Learned estimates of DFT results for known or invented materials:

At the ML-r2SCAN meta-GGA level, Ir in Al at 700 K shows a free energy change per solute atom on segregation from the bulk to grain boundaries of -0.62 eV.
At the ML-r2SCAN meta-GGA level, V in Ti at 400 K shows a free energy change per solute atom on segregation from the bulk to grain boundaries of -0.23 eV.
At the ML-r2SCAN meta-GGA level, Zr in Ru at 450 K shows a free energy change per solute atom on segregation from the bulk to grain boundaries of -0.67 eV.
At the ML-r2SCAN meta-GGA level, Na in the Au matrix (T = 700 K) shows a free energy change per solute atom on segregation from the bulk to grain boundaries of -0.23 eV.